ML-r2SCAN gives Hf2GaV3 in P-3m1 a heat of formation of -0.18 eV atom⁻¹.

an ML model of a dielectric-dependent hybrid+SOC predicts that the junction between LaLuO3 and PbTiO3 grown on SrTiO3(001) (remark: this method failed a lab check) has a conduction band step from LaLuO3 to PbTiO3 of -3.57 eV.

ML-HSE06 predicts that P_Ga in Ga5As2PS3 in Pmm2 (remark: further charges may be stable) has a charge-state transition level (0/1−) referenced to the VBM of 1.72 eV.

ML-r2SCAN predicts that LiSnBTe4 in I-4 has an electron effective mass m* of 0.54 mₑ.

ML-r²SCAN+rVV10 predicts that the interface between Ir (111) and Co-terminated FeSi-type CoSi (111) (remark: this method failed a lab check) has an ideal work of separation (W_sep) of 4.12 J/m².

ML-r2SCAN predicts that Nb4GaSb3Pb4O23 in P42/m has an effective mass of holes of 2.26 mₑ.

ML-r²SCAN+rVV10 predicts that Ir3Si4 (100) (Pnma) on a NaBr (100) (Fm-3m) substrate (remark: this method failed a lab check) has a separation work of 0.45 J/m².

ML-r2SCAN predicts that the (111) surface plane of Sr2AuGe2 in C2/m has a WF of 2.81 eV.

ML-r²SCAN+U predicts that CoFeAu2O4 in R-3m has an electron effective mass m* of 1.62 mₑ.

ML-r2SCAN predicts that the (101) surface plane of MgF3 in P-421m has an ionization potential (IP) of 9.47 eV.

ML-r²SCAN+rVV10 with HSE06 band edges gives monolayer WSSe (S side down) on a Cu3Au (111) electrode (remark: this method failed a lab check) an electron injection barrier of 0.47 eV.

ML-r2SCAN gives Rb4PdF7 in C2/m an effective mass of holes of 14.6 mₑ.

ML-r²SCAN+rVV10 predicts that the (001) surface plane of La2Rh3Au5 in Ibam has a WF of 4.24 eV.

ML-r2SCAN gives the (10-14) surface plane of Y3Bi2Pd10Rh2 in R-3m an energy of adsorption of CO (r²SCAN meta-GGA) of -2.32 eV.

ML-r²SCAN on a learned potential's paths predicts that diffusion of interstitial Pt in MgPt5Bi in P4/mmm (path: the easiest) has a migration energy barrier of 0.92 eV.

ML-r²SCAN+rVV10 gives BaYLiS3 in Cmcm (remark: without LO-TO splitting) a maximum zone-center phonon frequency (no LO-TO splitting) of 407 cm⁻¹.

ML-HSE06+SOC gives the junction between Ge1−xSnx (x = 0.0625) and Si grown on Si(001) (remark: this method failed a lab check) a valence band step from Si to Ge0.9375Sn0.0625 of 1.20 eV.

ML-r²SCAN+rVV10 predicts that amorphous Si85Al15 oxynitride with 64% N (remark: a learned potential made the glass) has a ρ of 2.90 g/cm^3.

ML-r²SCAN+rVV10 gives monolayer WSe2 on a Ru (0001) electrode a work of adhesion W_adh for rigid separation of 1.30 J/m².

ML-r2SCAN predicts that Na4RuSi in P4/nmm has a heat of formation of -0.11 eV atom⁻¹.

ML-r²SCAN+rVV10 predicts that NbN (100) (Fm-3m) on a SrSiO3 (11-1) (C2/c) substrate (remark: this method failed a lab check) has a separation work of 0.81 J/m².

ML-r2SCAN predicts that ScZrTe4 in P2/m has an unscreened plasma frequency of 2.92 eV.

ML-r²SCAN+rVV10 gives In3CuS7 in P-31c an unscreened plasma frequency of 1.56 eV.

ML-r²SCAN and HSE06 gives Na2SbAsSeS3 in P1 an ε_s of 14.7.